Neural-network predictions for real and hypothetical materials (not simulated directly):

ML-DFT-PBEsol gives PdTi₂C₆ [Fmmm, orthorhombic] a resistivity at 300 K of 21.6 μΩ cm. ML-DFT (r2SCAN) predicts that a neutral Nb vacancy in NbON [P21/c] (Nb-rich) has a formation energy of 10.28 eV. ML-r2SCAN on a learned potential's paths gives migration of the Te interstitial in Mo₃Te₄ [P6₃/m, hexagonal] (path: the easiest) a migration barrier of 0.48 eV. ML-DFT (r2SCAN) gives K2UTeO7 [P21/c] a formation energy of -2.28 eV per atom. ML-r2SCAN with HSE06 band edges gives Ge-site vanadium in SrGeSe₂ [Pmm2, orthorhombic] (remark: further charges may be stable) a transition level above valence band (+1/0) of 0.33 eV. ML-r2SCAN+rVV10 with HSE06 band edges gives orthorhombic Si₂N₂O(100) covered by hexagonal TaSi₂(101̄0) (remark: this method failed a lab check) an electron barrier of 3.69 eV. ML-DFT (r2SCAN) gives the SrNb₂VFeNO₁₂ (100) surface [Pm, monoclinic] an ionization potential of 6.09 eV. ML-DFT (r2SCAN) gives the IrSi₃/a-SiO₂ interface (remark: a learned potential made the glass) a unrelaxed work of separation of 0.71 J/m². ML-DFT (r2SCAN) gives ordered Hf₀.₅Ti₀.₅O₂ [P4̄m2, tetragonal] a bulk modulus of 208 GPa. ML-hybrid DFT (HSE06) gives As-site Cr in zinc diarsenide [P4₃2₁2, tetragonal] (remark: further charges may be stable) a transition level above valence band (+1/0) of 0.16 eV. ML-DFT (r2SCAN) gives PtZn on top of β-Ga₂O₃(2̄01) an interface energy of 1.42 J/m². ML-r2SCAN+rVV10 predicts that RbLaMnSb2Te6 [Cmcm] has a hole mass of 0.74 m_e. ML-DFT (r2SCAN) predicts that ScNi₂ on top of Ge(111) has an interface energy of -0.02 J/m². ML-DFT (r2SCAN) gives SrYAgS₃ [C2/m, monoclinic] a mean electron effective mass of 0.42 electron masses. ML-HSE06 with spin–orbit coupling gives the junction between Zn₀.₅Cd₀.₅Se and GaAs₀.₀₆₂₅Sb₀.₉₃₇₅ grown on InAs(001) (remark: this method failed a lab check) a hole barrier from the first layer into the second of -1.33 eV. ML-r2SCAN+rVV10 gives monolayer HfSe2 on TiN(100) a unrelaxed work of separation of 0.90 J/m².